Sc4MgSnPt2 (P-6m2) by ML-DFT (r2SCAN) → energy width ΔE of the hyperbolic window 0.00 eV
monoclinic PtAg$_{4}$In$_{3}$ (#12) by ML-DFT (r2SCAN) → energy width ΔE of the hyperbolic window 0.00 eV
tetragonal CaMo$_{2}$Ge$_{2}$C (#123) by ML-DFT (r2SCAN) → energy width ΔE of the hyperbolic window 0.00 eV
rhombohedral Ca$_{2}$InC (#166) by ML-DFT (r2SCAN) → energy width ΔE of the hyperbolic window 0.40 eV
orthorhombic LaSc$_{7}$Te$_{3}$C$_{3}$Se$_{2}$ (#65) by ML-r2SCAN+rVV10 → energy width ΔE of the hyperbolic window 0.04 eV
monoclinic MgAl$_{3}$Zn$_{3}$In$_{2}$ (#8) by ML-DFT (r2SCAN) → energy width ΔE of the hyperbolic window 0.00 eV
V2PdAl (P4/mmm) by ML-DFT (r2SCAN) → energy width ΔE of the hyperbolic window 0.00 eV
ZnIn9Ni3Pd3Au (R-3m) by ML-DFT (r2SCAN) → energy width ΔE of the hyperbolic window 0.00 eV
orthorhombic BaThIn$_{2}$Ga$_{4}$ (#55) by ML-DFT (r2SCAN) → energy width ΔE of the hyperbolic window 0.00 eV
Mg10In6Ga (P-31m) by ML-DFT (r2SCAN) → energy width ΔE of the hyperbolic window 0.00 eV
orthorhombic BaYCu$_{4}$ (#71) by ML-DFT (r2SCAN) → energy width ΔE of the hyperbolic window 0.00 eV
tetragonal ZrPt$_{2}$ (#139) by ML-DFT (r2SCAN) → energy width ΔE of the hyperbolic window 0.00 eV